Machine-learning estimates, not calculations

Si (Fd-3m), vanadium migration by the interstitial mechanism, diamond-cubic, charge +1 by ML-predicted r2SCAN => migration barrier 1.23 eV